formula  symmetry  method  photon energy at which the direct absorption coefficient reaches 1 μm⁻¹ [eV]
Sr6CaZr(GaO3)6  R-3  ML-r2SCAN shifted to the HSE06 gap  5.32
triclinic SnZnTl2Cl6  P1  ML-r2SCAN+rVV10 shifted to the HSE06 gap  4.04